| compound | space group | system | functional | result |
|---|---|---|---|---|
| Fe2VSi | Fm-3m | (110) surface | ML-r2SCAN | meta-GGA (r2SCAN) adsorption energy for *F -1.5 eV |
| hexagonal ScTe2 | #194 | (0001) slab | ML-BEEF-vdW, on RPBE's structures | adsorption energy ΔE_H calculated with the BEEF-vdW functional 0.4 eV |
| hexagonal Nb14TaZr | #190 | (0001) slab | ML-r2SCAN | *H2O adsorption energy ΔE from r2SCAN -0.9 eV |
| tetragonal CsP2Rh2 | #139 | (101) slab | an ML model of the study of adsorption in HSE06+D4 (starting from r2SCAN's structures) | HCOO adsorption energy (HSE06+D4) -2.4 eV |
| rhombohedral Fe9Mg2Zr | #166 | (02-21) slab | ML-r2SCAN | meta-GGA (r2SCAN) adsorption energy for *H -0.8 eV |
| Ti2VSn | Cmcm | (011) surface | an ML model of the study of adsorption in HSE06 (starting from r2SCAN's structures) | ΔE_Cl* (HSE06) -2.7 eV |
| rhombohedral AlC2Ti | #166 | (10-14) slab | ML-RPBE | RPBE adsorption energy of C 2.0 eV |
| tetragonal ordered Mg0.75Zn0.25Te | #121 | (102) slab | ML-r2SCAN | *OH adsorption energy ΔE from r2SCAN 0.4 eV |
| Ti2ScN | P63/mmc | (0001) surface | ML-r2SCAN | *H2O adsorption energy ΔE from r2SCAN -1.3 eV |
| hexagonal AuGdSn | #186 | (11-20) slab | ML-RPBE | RPBE adsorption energy of H -0.3 eV |
| orthorhombic AuCo3Ni9 | #63 | (100) slab | ML-RPBE | RPBE adsorption energy of Cl -1.0 eV |
| ScCrO3 | Pnma | (210) surface | an ML model of the study of adsorption in HSE06 (starting from r2SCAN's structures) | E_ads of OH (HSE06) -0.5 eV |